# Neural-network predictions for materials that may not exist

ML-DFT (r2SCAN) predicts that RhNi₃Sc₂ (P6₃/mmc, #194) has a ΔE_f of -0.6 eV/atom.
ML-DFT (r2SCAN) predicts that AlScCTe (P4₁, #76) has a ΔE_f of -0.7 eV/atom.